Estimates for ideal, clean interfaces

Crystal; Method; Remark; Work of separation [J/m2]
LaCuO3 (01-12)/In (001); ML-r2SCAN+rVV10; -; 3.32
I4/mmm Ca4Bi2O(001) on Pm-3m KZnF3(100); ML-r2SCAN+rVV10; -; 0.93
MnAs (10-11)/InNbO4 (010); ML-r2SCAN+rVV10; this method failed a lab check: work of separation; 1.01
P6/mmm YSi2(10-10) on P21/m TiS3(001); ML-r2SCAN+rVV10; this method failed a lab check: work of separation; 0.35
TaB2 (0001)/LiTl (111); ML-r2SCAN+rVV10; -; 2.62
TaN (10-10) [P-62m]/Ti3Al (0001); ML-r2SCAN+rVV10; -; 6.19
NiF2 (110)/FeSe2 (101); ML-r2SCAN+rVV10; -; 0.4
Ir (111) on a Ti-terminated Ti2GaC (0001) substrate; ML-r2SCAN+rVV10; this method has passed no lab check, and failed one on pairs that react; 6.16